Surrogate-model predictions for known or invented materials (not simulated directly).

We ran ML-r2SCAN meta-GGA on CaMg2Ga2N4 (Cm) (remark: without LO-TO splitting) and found that its highest optical phonon frequency at Γ is 712 cm^-1.

When tetragonal Mn5CrO6 (P42/mmc) is calculated with ML-PBEsol+U (remark: without LO-TO splitting), the highest optical phonon frequency at Γ is 613 cm^-1.

When monoclinic Sr2RhAsO6 (P21/c) is calculated with ML-r2SCAN meta-GGA (remark: without LO-TO splitting), the highest optical phonon frequency at Γ is 722 cm^-1.

When orthorhombic Ba2BiVO6 (Cmc21) is calculated with ML-r2SCAN meta-GGA (remark: without LO-TO splitting), the highest optical phonon frequency at Γ is 867 cm^-1.

We ran ML-r2SCAN meta-GGA on cubic MgHfAuZn (F-43m) (remark: without LO-TO splitting) and found that its highest optical phonon frequency at Γ is 222 cm^-1.

When orthorhombic Be3Al2Zn3Se9 (Cmc21) is calculated with ML-r2SCAN meta-GGA (remark: without LO-TO splitting), the highest optical phonon frequency at Γ is 534 cm^-1.

We ran ML-r2SCAN+U on Mg2CrNbO6 (C2/m) (remark: without LO-TO splitting) and found that its highest optical phonon frequency at Γ is 803 cm^-1.

When trigonal Be3Te2S (P-3m1) is calculated with ML-r2SCAN+rVV10 (remark: without LO-TO splitting), the highest optical phonon frequency at Γ is 608 cm^-1.

When orthorhombic HfSn8I7F13 (Pnma) is calculated with ML-r2SCAN+rVV10 (remark: without LO-TO splitting), the highest optical phonon frequency at Γ is 517 cm^-1.

We ran ML-r2SCAN meta-GGA on orthorhombic AcTa4Mo2S8 (Pmc21) (remark: without LO-TO splitting) and found that its highest optical phonon frequency at Γ is 430 cm^-1.

When monoclinic CsHf2As3O9F6 (P21/m) is calculated with ML-r2SCAN+rVV10 (remark: without LO-TO splitting), the highest optical phonon frequency at Γ is 1002 cm^-1.

We ran ML-r2SCAN meta-GGA on AgScHfO4 (Pmc21) (remark: without LO-TO splitting) and found that its highest optical phonon frequency at Γ is 730 cm^-1.